Estimates, from a fitted model

Table. ML-estimated melting point T_m [kelvin].
Tl4SnO4 is 847
tetragonal Ta5Ge2 (P4_12_12, tetragonal) is 2414
Ag2CdI4 (silver cadmium iodide) is 620
InMoPt is 1579
Sn4Be3Li6Se14 is 1060
NaTe2 is 679
Cu2Fe3Al2CSi3 is 1365
GeO is 1023